Estimates for ideal, clean interfaces

When WN(10-10) (P-6m2) on a NbB2(10-11) (P6/mmm) substrate is calculated with ML-estimated r2SCAN+rVV10, the ideal work of separation is 1.87 J m-2. When La(111) bonded to Mo-terminated Mo2B(001) is calculated with ML-estimated r2SCAN+rVV10 (remark: this method has passed no lab check, and failed one on pairs that react), the ideal work of separation is 3.07 J m-2. We ran ML-estimated r2SCAN+rVV10 on Pm-3m HoTl(111) on I4/mmm TiGa3(001) and found that its ideal work of separation is 2.24 J m-2. We ran ML-estimated r2SCAN+rVV10 on Ta2Si(101) (I4/mcm) on a LaCuOS(101) (P4/nmm) substrate (remark: this method failed a lab check: work of separation) and found that its ideal work of separation is 2.25 J m-2. When CaS(100) (Fm-3m) on a ZnCr2O4(100) (Fd-3m) substrate is calculated with ML-estimated r2SCAN+rVV10, the ideal work of separation is 1.51 J m-2. When Au(001) bonded to YF3(010) is calculated with ML-estimated r2SCAN+rVV10 (remark: this method failed a lab check: a work of adhesion's change between two substrates), the ideal work of separation is 0.39 J m-2. When ZnS(110) (F-43m) on a Sr3Ti2O7(001) (I4/mmm) substrate is calculated with ML-estimated r2SCAN+rVV10, the ideal work of separation is 0.46 J m-2. When Y(0001) bonded to Al-terminated Ta2AlC(0001) is calculated with ML-estimated r2SCAN+rVV10 (remark: this method has passed no lab check, and failed one on pairs that react), the ideal work of separation is 2.96 J m-2. When LaMg2(100) (Fd-3m) on an Al(110) (Fm-3m) substrate is calculated with ML-estimated r2SCAN+rVV10, the ideal work of separation is 2.41 J m-2. We ran ML-estimated r2SCAN+rVV10 on Nb3Au(111) (Pm-3n) on a MgH2(100) (P42/mnm) substrate (remark: this method failed a lab check: work of separation) and found that its ideal work of separation is 2.06 J m-2. When Ca(111) bonded to TiB(210) is calculated with ML-estimated r2SCAN+rVV10 (remark: this method has passed no lab check, and failed one on pairs that react), the ideal work of separation is 2.13 J m-2. We ran ML-estimated r2SCAN+rVV10 on TaB(010) (Cmcm) on an AgGaTe2(101) (I-42d) substrate (remark: this method failed a lab check: work of separation) and found that its ideal work of separation is 2.73 J m-2.